| crystal | space group | case | theory | result |
|---|---|---|---|---|
| tetragonal Ba2ZrAlTe6 | No. 139 | - | ML-hybrid DFT (HSE06) | estimated band gap Eg 0.00 eV |
| Hf2RhOs | Fm-3m | (110) surface | ML-DFT (r2SCAN) | specific surface energy 1.91 J m⁻² |